ML gallium selenide supported on rhenium(10-10) by ML-r2SCAN+rVV10 → ideal work of separation (unrelaxed) 2.01 J m-2
ML WSi₂N₄ supported on arsenic(0001) by ML-r2SCAN+rVV10 → ideal work of separation (unrelaxed) 0.27 J m-2
monolayer HfS2 on Zn(10-10) by ML-r2SCAN+rVV10 → ideal work of separation (unrelaxed) 0.43 J m-2
ML bismuth selenide supported on cadmium(0001) by ML-r2SCAN+rVV10 → ideal work of separation (unrelaxed) 0.49 J m-2
ML bismuth oxybromide supported on titanium(10-10) by ML-r2SCAN+rVV10 → ideal work of separation (unrelaxed) 1.81 J m-2
ML h-BN supported on titanium carbide (100) by ML-r2SCAN+rVV10 → ideal work of separation (unrelaxed) 0.40 J m-2
monolayer PdSe2 on Os(0001) by ML-r2SCAN+rVV10 → ideal work of separation (unrelaxed) 3.63 J m-2
ML bismuth oxyiodide supported on titanium(10-10) by ML-r2SCAN+rVV10 → ideal work of separation (unrelaxed) 1.42 J m-2
ML tin monoxide supported on gold(100) by ML-r2SCAN+rVV10 → ideal work of separation (unrelaxed) 1.31 J m-2
ML bismuth oxychloride supported on cobalt disilicide (110) by ML-r2SCAN+rVV10 → ideal work of separation (unrelaxed) 0.27 J m-2
monolayer WS2 on Cu(110) by ML-r2SCAN+rVV10 → ideal work of separation (unrelaxed) 0.97 J m-2
ML WSSe (Se side down) supported on ruthenium(10-11) by ML-r2SCAN+rVV10 → ideal work of separation (unrelaxed) 1.33 J m-2